Surrogate-model predictions (not first-principles results):

According to ML-r2SCAN meta-GGA, the (001) surface of MnTbO4 (space group I4_1/amd, No. 141) (remark: 4f levels left out) has an ionization potential of 6.43 eV. At the ML-r2SCAN meta-GGA level, the (110) surface of Mg2ZnTe3 (space group Cmc2_1, No. 36) shows an ionization potential of 6.01 eV.